Rough figures, taken from calculations and perturbed at random

Task: estimate the approximate HSE06 result for a Ti_Hf substitution beside F on the O site in ferroelectric orthorhombic HfO2.
Answer: binding energy (positive if they attract) (F_O(+1) + Ti_Hf(0) → F_O–Ti_Hf(+1)) -0.29 eV